a-(SrO)₀.₆₁₂(SiO₂)₀.₃₆₇(La₂O₃)₀.₀₂
functional: ML-r2SCAN
remark: a learned potential made the glass
formation energy E_f: -3.19 eV per atom